Ge0.25Te0.5Se0.25 glass was studied in ML-r2SCAN with HSE06's shift (remark: a learned potential made the glass; this method failed a lab check), where its estimated Tauc gap energy ET equals 0.83 eV.
amorphous Si85Sr15 oxynitride with 41% N was studied in ML-DFT-r2SCAN (remark: a learned potential made the glass), where its εs equals 7.41.
bilayer GeBi2Te4 was studied in ML-r2SCAN+rVV10 (remark: this method failed a lab check), where its work of adhesion equals 0.314 J/m^2.
LiGa3As2Se2 (space group F-43m) was studied in ML-r2SCAN+rVV10, where its G-modulus equals 31.3 GPa.
Within ML-r2SCAN+rVV10, the (0 0 1) facet of K2AgNbSe4 (space group Fddd) is found to have an ionization energy of 4.95 eV.
Sn2UO5 (space group C2/c) was studied in ML-r2SCAN+rVV10, where its estimated bandgap energy equals 1.38 eV.
the 1L-WS2–P0.7Si0.3O2.35 interface was studied in ML-r2SCAN with hybrid band edges (remark: a learned potential made the glass; this method failed a lab check), where its conduction band offset (P0.7Si0.3O2.35 minus WS2) equals 2.48 eV.
The (0 0 1) facet of alpha-CaZn2(PO4)2 was studied in ML-DFT-r2SCAN, where its ionization energy equals 7.55 eV.
Within ML-r2SCAN+rVV10, Si0.7La0.22Ti0.08O1.89 glass (remark: a learned potential made the glass) is found to have a tensile modulus of 68 GPa.
Within ML-DFT-r2SCAN, Ca4CuZn2Bi (space group R-3m) is found to have a plasma frequency of 3.60 eV.
The vanadium–calcium anti-site defect pair in CaV2O6 (space group P-31m) (charge: 0) was studied in ML-DFT-r2SCAN, where its formation energy of a pair of neighbouring anti-site defects equals 3.63 eV.
Sn on As's site in GaAs (space group F-43m) (in the growth that favours it most) was studied in ML-r2SCAN with HSE06 band edges (remark: further charges may be stable), where its defect formation energy E^f for a mid-gap Fermi level equals 0.76 eV.
F on O's site in LaCuO2 (space group R-3m) was studied in ML-r2SCAN with HSE06 band edges (remark: further charges may be stable), where its (0/-) acceptor level above the valence band equals 2.82 eV.
The (1 1 1) facet of Ta3Y3N (space group Fd-3m) was studied in ML-DFT-r2SCAN, where its surface energy γ equals 1.39 J/m^2.
Ir(111) on Nb2O5(100) (B-type pentoxide structure) was studied in ML-r2SCAN+rVV10 (remark: this method failed a lab check), where its interfacial work of separation equals 1.16 J/m^2.
Within ML-DFT-r2SCAN, the (0 0 1) facet of PtAuSn2 (space group Pmmn) is found to have a surface energy γ of 0.75 J/m^2.
The (22-1) surface of C3H12K2N6O7S (space group C2/c) (from the bulk band edges) was studied in ML-DFT-HSE06, where its ionization energy equals 7.05 eV.
Within ML-DFT-r2SCAN, the (11-22) surface of Cu2Se3 (space group P63/mmc) is found to have a work function Φ of 5.17 eV.
Within ML-DFT-r2SCAN, the (0 1 0) facet of Ba4Ge3O10 (space group P2/c) (from the bulk band edges) is found to have an ionization energy of 4.91 eV.
Within ML-DFT-HSE06, RbAg2I3 (space group R3m) is found to have an estimated bandgap energy of 3.01 eV.
Within ML-r2SCAN+rVV10, AuAsS (space group Pca2_1) is found to have a bulk modulus B of 41.8 GPa.
Sc6Ge2VS6 (space group Fm-3m) was studied in ML-DFT-r2SCAN, where its bulk modulus B equals 88 GPa.
Within ML-r2SCAN+rVV10, MgCdGe2As4 (space group I-4) is found to have a formation energy from the elements of -0.23 eV atom⁻¹.
the junction between Si0.75Ge0.125Sn0.125 and Si, coherently strained to (001)-oriented Sn was studied in ML-HSE06 + SOC (remark: this method failed a lab check), where its CBO (Si relative to Si0.75Ge0.125Sn0.125) equals -0.29 eV.
Within ML-r2SCAN+U, the (0 0 1) facet of Al2CrSbO6 (space group P2_1/c) (from the bulk band edges) is found to have an ionization energy of 5.38 eV.
amorphous Ti46B42P12 oxide was studied in ML-DFT-r2SCAN (remark: a learned potential made the glass), where its εs equals 10.6.
BaBi2Ta2O9(110) (Cmc2_1) with a ZnCN2(110) (I-42d) overlayer was studied in ML-r2SCAN+rVV10 with HSE06 band edges, where its VBO (ZnCN2 relative to BaBi2Ta2O9) equals 0.83 eV.
AgCu2NbTe4 (space group P-42m) (at 300 K) was studied in ML-r2SCAN+rVV10, where its isotopically pure lattice thermal conductivity equals 4.1 W m-1 K-1.
a Ti5Ge3/Ge(110) Schottky contact was studied in ML-r2SCAN with HSE06 band edges (remark: this method failed a lab check), where its barrier height ΦBn equals 0.52 eV.
Within ML-DFT-r2SCAN, amorphous As58Sr25Ti17 oxynitride with 22% N (remark: a learned potential made the glass) is found to have a form. energy of -2.09 eV atom⁻¹.
Within ML-r2SCAN+rVV10, ZrGe2(001) (Cmcm) on a BiInO3(100) (Pna2_1) substrate (remark: this method failed a lab check) is found to have an interfacial work of separation of 1.66 J/m^2.
Within ML-r2SCAN+rVV10, V2O5(001) (P2_1/m) on a SnTe(111) (Fm-3m) substrate (remark: this method failed a lab check) is found to have an interfacial work of separation of 0.68 J/m^2.